Estimates for ideal, clean interfaces

Compound; Method; Remark; Work of separation [J/m²]
hexagonal TaS₂(0001) on a cubic K₃OI(100) substrate; estimated r²SCAN+rVV10; this method failed a lab check: work of separation; 0.79
Mg(0001) on CaO(110) (rock salt structure); estimated r²SCAN+rVV10; this method failed a lab check: a work of adhesion's change between two substrates; 1.32
tetragonal BaNb₇O₉(001) on a hexagonal TaB₂(101̄1) substrate; estimated r²SCAN+rVV10; -; 1.33
orthorhombic ThS₂(100) on a cubic KH(100) substrate; estimated r²SCAN+rVV10; -; 0.29
Tl(0001)/ZrSi(111) (FeB type) interface; estimated r²SCAN+rVV10; this method has passed no lab check, and failed one on pairs that react; 1.38
tetragonal MgGeAs₂(001) on a cubic RuSe₂(100) substrate; estimated r²SCAN+rVV10; -; 1.63
I41/amd Sn(110) on Pmmm KAuO2(010); estimated r²SCAN+rVV10; this method failed a lab check: work of separation; 0.3
tetragonal CuAl₂(101) on a hexagonal Ti₂GaN(0001) substrate; estimated r²SCAN+rVV10; -; 3.9